Note: every value here is a machine-learned estimate of the named method's result; none was calculated or measured. Some random noise has been added.

We consider silicon containing C at an interstitial site attached to the dopant-decorated vacancy ZnV (remark: all defects neutral), for which the surrogate HSE06 stepwise interstitial binding energy is 5.34 eV.
Checked the surrogate HSE06 incremental interstitial binding energy for a vacancy with four Sn on neighbouring lattice sites in Si after capturing an interstitial B atom (remark: all defects neutral) and got 4.5 eV.
When interstitial Co adjacent to a substitutional Se atom in Ge is treated with surrogate HSE06, the pair binding energy (energy of the isolated neutral defects minus that of the neutral pair) is 1.1 eV.
Entry for interstitial Co where La3In meets Si(001) (remark: an idealized interface): surrogate r2SCAN dopant segregation energy (best interface site relative to the semiconductor interior, negative if the interface is preferred) = about -2.0 eV.
Question: For Zr on the Sc sublattice adjacent to the F_i defect in bixbyite Sc2O3, what is the neutral complex binding energy in surrogate HSE06? Answer: 5.1 eV.
If surrogate HSE06 is used for the F_i defect next to a vacancy on the N sublattice in BN (P63/mmc) (remark: all defects neutral), the resulting defect-pair binding energy is 5.9 eV.
Density functional theory with surrogate r2SCAN+rVV10 puts the work of separation (relaxed, with the impurity staying on whichever surface gives the lower energy) for the Mg(0001)/anti-rutile-type Ti2N(111) interface after the addition of 0.57 ML of H (remark: this method has passed no lab check, and failed one on pairs that react) at about 1.2 J/m².
